{"compound": "tetragonal ordered Ga0.2Al0.8N", "space_group": "I-4", "method": "ML-r2SCAN and HSE06", "maximum e33 over all directions [C/m2]": 0.6}
{"compound": "cubic InMnMoO4", "space_group": "F-43m", "method": "ML-r2SCAN+U and HSE06", "maximum e33 over all directions [C/m2]": 0.2}
{"compound": "tetragonal Ca2O5Se", "space_group": "I4mm", "method": "ML-r²SCAN", "maximum e33 over all directions [C/m2]": 1.1}
{"compound": "monoclinic CaF12P2", "space_group": "C2", "method": "ML-r2SCAN+rVV10 and r2SCAN", "maximum e33 over all directions [C/m2]": 0.1}